Surrogate-model predictions for real and hypothetical materials

| compound | theory | remark | Schottky barrier height for electrons [eV] |
|---|---|---|---|
| Zn(0001) contact to 1L SnS | ML-r²SCAN+rVV10 with HSE06 band edges | this method failed a lab check | 0.89 |
| PdBi₂ contact to 1L HfS₂ | ML-r²SCAN+rVV10 with HSE06 band edges | this method failed a lab check | 0.24 |
| CuZn(110) contact to 1L SnSe | ML-r²SCAN+rVV10 with HSE06 band edges | this method failed a lab check | 0.76 |
| PtTe contact to 1L Bi₂Te₃ | ML-r²SCAN+rVV10 with HSE06 band edges | this method failed a lab check | -0.27 |
| Sb(0001) contact to 1L SnSe | ML-r²SCAN+rVV10 with HSE06 band edges | this method failed a lab check | 0.89 |
| HfTe₂ contact to 1L ZrSe₂ | ML-r²SCAN+rVV10 with HSE06 band edges | this method failed a lab check | 0.23 |
| Os(101̄0) contact to 1L α-In₂Se₃ (octahedral In down) | ML-r²SCAN+rVV10 with HSE06 band edges | this method failed a lab check | 0.01 |
| Sn(100) contact to 1L WSSe (S side down) | ML-r²SCAN+rVV10 with HSE06 band edges | this method failed a lab check | 0.49 |